Estimated by a model fitted to DFT

Calculations on Pnma NiSi(001) on Fm-3m ScN(100) with estimated r2SCAN+rVV10 (remark: this method failed a lab check: work of separation) yield an interface separation energy of 2.09 J/m^2. Calculations on the Os (0001)/CdF2 (111) interface with estimated r2SCAN+rVV10 (remark: this method failed a lab check: a work of adhesion's change between two substrates) yield a work of interfacial separation per unit area of 1.15 J/m^2. Calculations on I-42d AgGaSe2 (110) on top of P21/c As2S3 (010) with estimated r2SCAN+rVV10 yield an interface separation energy of 0.27 J/m^2. With estimated r2SCAN+rVV10, we obtain for Fm-3m Pd(111) on P213 PdGa(110) an interface separation energy of 3.85 J/m^2. Calculations on P-6m2 ZrTe (11-20) on top of R-3 SbI3 (0001) with estimated r2SCAN+rVV10 (remark: this method failed a lab check: work of separation) yield an interface separation energy of 1.14 J/m^2. Calculations on P63/mcm Ta5N6(10-10) on P-31m SrSb2O6(10-12) with estimated r2SCAN+rVV10 (remark: this method failed a lab check: work of separation) yield an interface separation energy of 2.98 J/m^2. With estimated r2SCAN+rVV10, we obtain for P4/mmm FePt (001) on top of I-42d SiO2 (110) (remark: this method failed a lab check: work of separation) an interface separation energy of 2.07 J/m^2. With estimated r2SCAN+rVV10, we obtain for Cmcm TiSi2(010) on Pm-3m NiAl(110) an interface separation energy of 3.05 J/m^2. Calculations on Fm-3m AgBr(111) on F-43m CdS(111)A with estimated r2SCAN+rVV10 yield an interface separation energy of 0.86 J/m^2. Calculations on P42/mnm MoO2 (101) on top of Pm-3m ScAl3 (111) with estimated r2SCAN+rVV10 yield an interface separation energy of 2.75 J/m^2. With estimated r2SCAN+rVV10, we obtain for Cmcm Y3Ge4 (001) on top of C2/c LaNbO4 (010) (remark: this method failed a lab check: work of separation) an interface separation energy of 1.39 J/m^2. Calculations on Fd-3m LaMg2 (111) on top of P-62m Pd2Si (10-10) with estimated r2SCAN+rVV10 yield an interface separation energy of 3.06 J/m^2. Calculations on P4/mmm TiAl (110) on top of Pn-3m Cu2O (110) with estimated r2SCAN+rVV10 (remark: this method failed a lab check: work of separation) yield an interface separation energy of 3.11 J/m^2. With estimated r2SCAN+rVV10, we obtain for Pnma ZrGe(110) on Pnma LaFeO3(100) (remark: this method failed a lab check: work of separation) an interface separation energy of 2.12 J/m^2. With estimated r2SCAN+rVV10, we obtain for Pm-3m ScPd3 (100) on top of Ibam Ti6Ge5 (010) an interface separation energy of 3.29 J/m^2. With estimated r2SCAN+rVV10, we obtain for I41md NbP(001) on Pnma PbBr2(001) (remark: this method failed a lab check: work of separation) an interface separation energy of 1.53 J/m^2. Calculations on P6/mmm TaB2(10-11) on C2/m Lu2Si2O7(010) with estimated r2SCAN+rVV10 (remark: this method failed a lab check: work of separation) yield an interface separation energy of 0.83 J/m^2. Calculations on Pm-3m Ni3Ge (100) on top of I4/mmm HfH2 (101) with estimated r2SCAN+rVV10 yield an interface separation energy of 3.99 J/m^2. Calculations on Fm-3m Co2MnSi (110) on top of Fm-3m ErSb (100) with estimated r2SCAN+rVV10 yield an interface separation energy of 2.15 J/m^2. With estimated r2SCAN+rVV10, we obtain for Fm-3m TiN(100) on P6/mmm LaGa2(0001) an interface separation energy of 1.47 J/m^2. With estimated r2SCAN+rVV10, we obtain for P6/mmm TiB2(0001) on C2/m CuAl(10-1) an interface separation energy of 4.04 J/m^2. With estimated r2SCAN+rVV10, we obtain for P41212 TeO2 (110) on top of C2/m In2Si2O7 (010) an interface separation energy of 1.04 J/m^2. Calculations on the Be (0001)/KBr (001) interface with estimated r2SCAN+rVV10 (remark: this method failed a lab check: a work of adhesion's change between two substrates) yield a work of interfacial separation per unit area of 0.33 J/m^2. Calculations on I4/mcm CuAl2 (101) on top of Pm-3m SrTl (110) with estimated r2SCAN+rVV10 yield an interface separation energy of 1.72 J/m^2. Calculations on Fm-3m ScS (100) on top of Pnma Cr3C2 (001) with estimated r2SCAN+rVV10 yield an interface separation energy of 2.17 J/m^2. With estimated r2SCAN+rVV10, we obtain for Fm-3m Pt (111) on top of P4/mmm FePt (100) an interface separation energy of 4.54 J/m^2. Calculations on Fm-3m TiN (100) on top of Fm-3m HfC (100) with estimated r2SCAN+rVV10 yield an interface separation energy of 1.38 J/m^2. With estimated r2SCAN+rVV10, we obtain for Fm-3m TiN(100) on Fd-3m LiGa(111) an interface separation energy of 1.16 J/m^2. Calculations on R-3m SrCN2 (01-12) on top of Pna21 MgGeN2 (010) with estimated r2SCAN+rVV10 yield an interface separation energy of 1.01 J/m^2. Calculations on P4/mmm Sr2Nb5O9 (001) on top of I4/mcm Zr2Si (001) with estimated r2SCAN+rVV10 yield an interface separation energy of 2.82 J/m^2. Calculations on R-3 MgPSe3(0001) on P-3m1 Hf2N2S(0001) with estimated r2SCAN+rVV10 yield an interface separation energy of 0.46 J/m^2. Calculations on Pm-3m RuAl (100) on top of Cmc21 Sr2Nb2O7 (010) with estimated r2SCAN+rVV10 (remark: this method failed a lab check: work of separation) yield an interface separation energy of 1.8 J/m^2.